Estimated by a model fitted to DFT

At the ML-estimated HSE06 hybrid DFT level, As on Hf's site next to interstitial Li in monoclinic HfO2 [P21/c] (remark: shallow levels aren't counted) shows an E_CBM - E(+2/0) of 2.66 eV.

According to estimated HSE06 hybrid DFT, the (S_C + Cl_C) complex in 4H-SiC has a complex binding energy for Cl_C× + S_C• → (Cl_C–S_C)• (positive if bound) of 0.85 eV.